Approximate values from a learned model for materials that may not exist:

ML-r2SCAN+rVV10 predicts that amorphous Ge4Se30Te66 (remark: a learned potential made the glass) has a mass density of 5.34 g/cc.